Surrogate-model predictions

compound; theory; remark; W_sep [J/m2]
C222_1 Y3TaO7(010) grown on Fm-3m RbCl(100); estimated r2SCAN+rVV10; -; 0.59
P4/nmm Ta2Se(001) on P-3m1 HfSe2(0001); estimated r2SCAN+rVV10; this method failed a lab check: work of separation; 0.41
Cd(0001)/Si3N4(10−10) (β-silicon nitride type) interface; estimated r2SCAN+rVV10; this method failed its lab check; 0.77
R-3m YOF(0001) grown on P4_2/mnm MgSb2O6(001); estimated r2SCAN+rVV10; -; 1
Fm-3m LiI(110) grown on Fm-3m K2SnCl6(110); estimated r2SCAN+rVV10; -; 0.19
Cmcm ZrSi2(010) on I4/mcm Ir3Si(001); estimated r2SCAN+rVV10; -; 6.08
Os(0001)/GeO2(101) (rutile type) interface; estimated r2SCAN+rVV10; this method failed a lab check: a work of adhesion's change between two substrates; 1.91
F-43m GaAs(110) grown on R-3m AgInO2(01-12); estimated r2SCAN+rVV10; -; 0.72
P3121 AlPO4(0001) on R-3m KErTe2(10-14); estimated r2SCAN+rVV10; -; 1.22
C2/m Nb2Se(001) grown on Fm-3m Co2MnGe(111); estimated r2SCAN+rVV10; -; 2.58
Fddd TiGe2(001) grown on R-3m Al4C3(0001); estimated r2SCAN+rVV10; this method failed a lab check: work of separation; 1.12
P6_3/mmc Ti(10-10) grown on Pm-3m HoHg(100); estimated r2SCAN+rVV10; -; 3.08
Immm LiC(011) grown on Fm-3m SrSe(100); estimated r2SCAN+rVV10; -; 0.48
F-43m AlSb(110) grown on F-43m ScNiBi(110); estimated r2SCAN+rVV10; -; 1.93
R-3m ScAlCO(01-12) on Fm-3m CaO(100); estimated r2SCAN+rVV10; -; 1.47
Imm2 Cu2GeTe3(121) grown on Fd-3m LaPt2(111); estimated r2SCAN+rVV10; -; 2.49
P63/mmc Cr2AlC(10-10) on Pm-3m YB6(110); estimated r2SCAN+rVV10; -; 2.36
Fm-3m VN(100) grown on P4/mmm BaNb4O6(001); estimated r2SCAN+rVV10; -; 2.32
P2/c MgWO4(110) grown on Pmmn CrSBr(001); estimated r2SCAN+rVV10; -; 0.27
Pnma Ni3B(010) grown on R32 Ni3S2(01-12); estimated r2SCAN+rVV10; -; 3.88
Pm-3m CuAu3(111) grown on Pm-3m NdB6(111); estimated r2SCAN+rVV10; -; 2.13
Fm-3m YH2(111) grown on P6_3/mmc Nb2GaC(0001); estimated r2SCAN+rVV10; -; 2.56
Pmmn CuTe(001) on I4/mcm Ba3SiO5(110); estimated r2SCAN+rVV10; this method failed a lab check: work of separation; 0.36
P-6m2 WC(10-10) grown on F-43m ScNiBi(110); estimated r2SCAN+rVV10; this method failed a lab check: work of separation; 2.85